Estimates, from a fitted model

Table. ML-estimated thermal conductivity [W/(m K)].
SrBiSe3PbF 0.67
SnO3 [P21/m] 9.3
Al2In2Ga2Se3S6 1.13
CsErMgTe3 0.81
C3Cl7 2.18
H5C9ClO2 2.90
Sr0.2Cd0.8F2 1.54
Dy1.7Si2B0.3O7 3.07
Li2Tl5SbI4Br6 0.224
LiHoS2 2.87
Sr0.45Mg0.55F2 3.04
Mg3Ga2Ge3O12 4.32
Na3Y3HgPtF18 0.96
Hf3Zn4S10 [Fmmm] 1.48
Tm3Cd2Ge2As7 1.79
RbAg9Se5 0.222
PrAgTe2 [P-42_1m] 0.90
Mg0.9Ni0.1F2 7.6
ScOCl 8.3
Ba0.62Sr0.38SnO3 3.71
Rb3Bi2I6Cl3 0.236
MgSi0.8Ge0.2N2Yb0.02O0.03 12.6
CsLi5O3 2.68
Cu3NbS3.29Se0.71 2.88
AlVPt2 9.0
LiHfAs 8.6
Te3PRh 2.39
HgMg7O12 [Pnn2] 3.75
CdBr14 0.69
AsPd 19.2
Hg0.22Zn0.78Te 1.81
HfNiSb 11.0